# Values estimated by a neural network for possibly hypothetical materials (not first-principles results)

According to ML-r2SCAN meta-GGA, a zirconium diboride/gallium nitride (10-10) Schottky contact has an interface energy of 1.70 J/m².
According to ML-r2SCAN meta-GGA, H8Mg7O16P2 in P2_1/c has a hole mass of 11.1 m_e.
According to an ML model of a learned potential, amorphous germanium-silicon-sulfur (25 at.% Ge, 5 at.% Si and 70 at.% S) has a density of 2.19 g/cm³.
At the ML-r²SCAN+rVV10 with HSE06 band edges level, titanium nitride (001)/gallium nitride (10−10) shows an electron barrier of 0.82 eV.
According to ML-DFT (PBEsol), B2Co3Ta in P2_1/m has a resistivity at 300 K of 50 μΩ cm.
According to ML-r²SCAN+rVV10, PtTaSe4 in P2/m has a formation energy of -0.66 eV/atom.
According to ML-r2SCAN meta-GGA, a ScSn2/AlGaN2 (10-10) Schottky contact has an interface energy of 0.13 J/m².
At the ML model of a dielectric-dependent hybrid + SOC level, the lead zirconate/Ca0.5Pb0.5SnO3 heterojunction on a (001) SrTiO3 substrate (remark: this method failed a lab check) shows an electron barrier from the first layer into the second of 0.19 eV.
According to ML-r²SCAN+rVV10 with HSE06 band edges, cubic silicon (111)/rhombohedral thorium(IV) nitride (0001) has a valence offset (film less substrate) of 0.72 eV.
At the ML-r²SCAN+rVV10 level, P-31c Ti3O(10-10) on Fd-3m ZnGa2O4(100) (remark: this method failed a lab check) shows a work of separation of 4.38 J/m².
At the ML-r2SCAN meta-GGA level, the Mn3RuZr2 (10-10) surface in P6_3/mmc shows a surface energy of 2.03 J/m2.
At the ML-r2SCAN meta-GGA level, the (111) surface of LiLaSb2 in P4/nmm shows a surface energy of 0.68 J/m2.
According to ML-r²SCAN+rVV10, the ordered HgSe0.75S0.25 (011) surface in Pmn2_1 has a surface energy of 0.27 J/m2.
According to ML-r2SCAN meta-GGA, Zr3Ni2 metallic glass (remark: a learned potential made the glass) has a density of 7.28 g/cm³.
At the ML model of a learned potential level, amorphous gallium-arsenic-selenium-sulfur (4 at.% Ga, 25 at.% As, 36 at.% Se and 35 at.% S) shows a density of 3.56 g/cm³.
According to ML-r2SCAN meta-GGA, B18ScTa2 in Ima2 has a predicted band gap of 0.00 eV.
According to ML-r2SCAN meta-GGA, the HgLi2Mg2Se4 (310) surface in C2/m has a surface energy of 0.31 J/m2.
According to ML-r²SCAN+rVV10, the C21H15NO8 (1-20) surface in P1 has a surface energy of 0.17 J/m2.
At the ML model of a dielectric-dependent hybrid + SOC level, the BaSn0.25Ti0.75O3/K0.5Na0.5TaO3 heterojunction on a (001) SrHfO3 substrate (remark: this method failed a lab check) shows a hole barrier from the first layer into the second of 0.02 eV.
At the ML-r²SCAN+rVV10 with HSE06 band edges level, a C49 zirconium disilicide (010) contact on rhombohedral BiAlO3 (11-20) (remark: this method failed a lab check) shows an electron barrier of 0.73 eV.
At the ML-r2SCAN meta-GGA level, O6Ra2SrTe in R-3 shows a mean linear thermal expansion at 300 K of 9.7 ppm/K.
According to ML-r2SCAN meta-GGA, the Ag3HgRuZn (0001) surface in P3 has a work function of 4.39 eV.
According to ML-r²SCAN+rVV10, a-Si-Zr-B-O (cation ratio Si:Zr:B = 62:19:19) (remark: a learned potential made the glass) has a Young's modulus of 59 GPa.
At the ML-r²SCAN+rVV10 with HSE06 band edges level, aluminum (111)/monolayer α-In2Se3 (octahedral indium down) (remark: this method failed a lab check) shows an electron barrier of -0.44 eV.
At the ML-r²SCAN+rVV10 level, the S–Ca antisite pair in Ca2GeS4 in Pnma (charge: 0) shows an energy to exchange two nearby atoms of 4.88 eV.
At the ML-r2SCAN meta-GGA level, monocalcium gallate in P2_1/c shows an electronic permittivity of 3.19.
At the ML-r2SCAN meta-GGA level, the (110) surface of BaNi2Si2 in P21/c shows a work function of 2.42 eV.
At the ML-r²SCAN with HSE06's shift level, a-Hf-Mg-O (cation ratio Hf:Mg = 59:41) (remark: a learned potential made the glass; this method failed a lab check) shows a predicted Tauc gap of 5.59 eV.
At the ML-r²SCAN+rVV10 level, a-Al31.4B12.2O38.3N18 (remark: a learned potential made the glass) shows a density of 2.85 g/cm³.
At the ML-r²SCAN+U level, the BaF4InO (100) surface in Fdd2 (from the bulk band edges) shows an ionization potential of 6.96 eV.
According to ML-r²SCAN+rVV10 with HSE06 band edges, Fm-3m Pb(100) on Pmc21 ScAlN2(010) [wurtzite (10-10)] (remark: this method failed a lab check) has an electron barrier of 2.13 eV.
According to ML-r²SCAN+rVV10, Sr3GaP3 in Cmce has an electron effective mass of 0.52 m_e.